Machine-learning estimates, not calculations

SiC in F-43m, interstitial W [+3], 3C by surrogate r2SCAN → hopping barrier for long-range diffusion 2.34 eV
wurtzite AlN, Sb in interstitial configuration, q = +3 by estimated r2SCAN → migration barrier 1.87 eV